Values estimated by a neural network for real and hypothetical materials (not calculations):

ZnCrO4 (zinc chromium oxide) in Cmcm, (101) facet, from the bulk band edges by ML-r2SCAN+rVV10 -> ionization potential (IP) 8.0 eV
Ra2CsSnTe5 (radium cesium tin telluride) in Cmc2_1 by ML-r2SCAN+rVV10 -> formation energy from the elements -1.2 eV atom⁻¹